Approximate values from a learned model for known or invented materials (not first-principles results)

When As1 Ga3 Se3 (R3m, #160) is calculated with ML-r2SCAN, the r2SCAN electronic dielectric constant is 8. When Cs5SbO5 (Pna21) is calculated with ML-r2SCAN, the high-frequency dielectric constant is 3.2. When Fr2ZrSc2Cu2S9 (Cc) is calculated with ML-r2SCAN, the r2SCAN electronic dielectric constant is 6.9. We ran ML-HSE06 on La2 Mg1 O6 W1 (P-1, #2) and found that its high-frequency dielectric constant is 4.6.